Neural-network predictions for real and hypothetical materials (not simulated directly).

molybdenum disulfide monolayer channel with an a-Hf0.6Al0.4O1.8 dielectric
functional: ML-r2SCAN with hybrid band edges
remark: a learned potential made the glass; this method failed a lab check
conduction-edge offset (Hf0.6Al0.4O1.8 minus MoS2): 2.39 eV

tungsten disulfide monolayer channel with an a-Zn0.7Zr0.3O1.11N0.12 dielectric
functional: ML-r2SCAN with hybrid band edges
remark: a learned potential made the glass; this method failed a lab check
conduction-edge offset (Zn0.7Zr0.3O1.11N0.12 minus WS2): 1.07 eV

amorphous Si0.7Al0.3Te1.13N0.48 on 4H-SiC
functional: ML-r2SCAN with hybrid band edges
remark: a learned potential made the glass; this method failed a lab check
conduction-edge offset (Si0.7Al0.3Te1.13N0.48 minus 4H-SiC): 0.77 eV

molybdenum ditelluride monolayer channel with an a-Ge2Nb2O7 dielectric
functional: ML-r2SCAN with hybrid band edges
remark: a learned potential made the glass; this method failed a lab check
conduction-edge offset (Ge2Nb2O7 minus MoTe2): 0.22 eV

4H-SiC channel with an a-Ge0.5Ti0.5O1.71N0.19 dielectric
functional: ML-r2SCAN with hybrid band edges
remark: a learned potential made the glass; this method failed a lab check
conduction-edge offset (Ge0.5Ti0.5O1.71N0.19 minus 4H-SiC): 0.15 eV

4H-SiC channel with an a-Dy0.6Ta0.4O1.9 dielectric
functional: ML-r2SCAN with hybrid band edges
remark: a learned potential made the glass; this method failed a lab check; 4f levels left out
conduction-edge offset (Dy0.6Ta0.4O1.9 minus 4H-SiC): 0.28 eV

tungsten disulfide monolayer channel with an a-As0.6Zr0.4O2.3 dielectric
functional: ML-r2SCAN with hybrid band edges
remark: a learned potential made the glass; this method failed a lab check
conduction-edge offset (As0.6Zr0.4O2.3 minus WS2): 1.06 eV

gallium nitride channel with an a-Ga0.7Zr0.3O1.65 dielectric
functional: ML-r2SCAN with hybrid band edges
remark: a learned potential made the glass; this method failed a lab check
conduction-edge offset (Ga0.7Zr0.3O1.65 minus GaN): 0.91 eV

4H-SiC channel with an a-In0.7B0.3O1.09N0.27 dielectric
functional: ML-r2SCAN with hybrid band edges
remark: a learned potential made the glass; this method failed a lab check
conduction-edge offset (In0.7B0.3O1.09N0.27 minus 4H-SiC): -1.70 eV

Si3Ge channel with an a-P0.8Mg0.2O2.2 dielectric
functional: ML-r2SCAN with hybrid band edges
remark: a learned potential made the glass; this method failed a lab check
conduction-edge offset (P0.8Mg0.2O2.2 minus Si3Ge): 3.94 eV

InGaAs2 channel with an a-Nb2Hf2O9 dielectric
functional: ML-r2SCAN with hybrid band edges
remark: a learned potential made the glass; this method failed a lab check
conduction-edge offset (Nb2Hf2O9 minus InGaAs2): 1.85 eV

4H-SiC channel with an a-Dy0.6Si0.4O1.03N0.44 dielectric
functional: ML-r2SCAN with hybrid band edges
remark: a learned potential made the glass; this method failed a lab check; 4f levels left out
conduction-edge offset (Dy0.6Si0.4O1.03N0.44 minus 4H-SiC): 0.90 eV

gallium nitride channel with an a-YNbO4 dielectric
functional: ML-r2SCAN with hybrid band edges
remark: a learned potential made the glass; this method failed a lab check
conduction-edge offset (YNbO4 minus GaN): 1.09 eV

tungsten diselenide monolayer channel with an a-Ti0.7Al0.3O1.85 dielectric
functional: ML-r2SCAN with hybrid band edges
remark: a learned potential made the glass; this method failed a lab check
conduction-edge offset (Ti0.7Al0.3O1.85 minus WSe2): -0.09 eV

germanium channel with an a-Sm2O3 dielectric
functional: ML-r2SCAN with hybrid band edges
remark: a learned potential made the glass; this method failed a lab check; 4f levels left out
conduction-edge offset (Sm2O3 minus Ge): 2.30 eV

amorphous Hf0.9Zr0.1O2 on monolayer MoS2
functional: ML-r2SCAN with hybrid band edges
remark: a learned potential made the glass; this method failed a lab check
conduction-edge offset (Hf0.9Zr0.1O2 minus MoS2): 2.28 eV

germanium channel with an a-Zr0.9Lu0.1O1.95 dielectric
functional: ML-r2SCAN with hybrid band edges
remark: a learned potential made the glass; this method failed a lab check
conduction-edge offset (Zr0.9Lu0.1O1.95 minus Ge): 2.20 eV

gallium nitride channel with an a-Nb0.9Sm0.1O2.4 dielectric
functional: ML-r2SCAN with hybrid band edges
remark: a learned potential made the glass; this method failed a lab check; 4f levels left out
conduction-edge offset (Nb0.9Sm0.1O2.4 minus GaN): 0.87 eV

tungsten disulfide monolayer channel with an a-Ti0.8Ta0.2O2.1 dielectric
functional: ML-r2SCAN with hybrid band edges
remark: a learned potential made the glass; this method failed a lab check
conduction-edge offset (Ti0.8Ta0.2O2.1 minus WS2): 0.12 eV

amorphous Tm0.6Al0.4O1.5 on Ge
functional: ML-r2SCAN with hybrid band edges
remark: a learned potential made the glass; this method failed a lab check; 4f levels left out
conduction-edge offset (Tm0.6Al0.4O1.5 minus Ge): 2.87 eV

4H-SiC channel with an a-CaO dielectric
functional: ML-r2SCAN with hybrid band edges
remark: a learned potential made the glass; this method failed a lab check
conduction-edge offset (CaO minus 4H-SiC): -0.60 eV

molybdenum disulfide monolayer channel with an a-Si0.8Ga0.2O1.38P0.35 dielectric
functional: ML-r2SCAN with hybrid band edges
remark: a learned potential made the glass; this method failed a lab check
conduction-edge offset (Si0.8Ga0.2O1.38P0.35 minus MoS2): 2.40 eV

amorphous Zn0.7Y0.3O0.7N0.3 on monolayer WS2
functional: ML-r2SCAN with hybrid band edges
remark: a learned potential made the glass; this method failed a lab check
conduction-edge offset (Zn0.7Y0.3O0.7N0.3 minus WS2): 0.98 eV

amorphous Y0.7Al0.3O1.09N0.27 on Si
functional: ML-r2SCAN with hybrid band edges
remark: a learned potential made the glass; this method failed a lab check
conduction-edge offset (Y0.7Al0.3O1.09N0.27 minus Si): 1.48 eV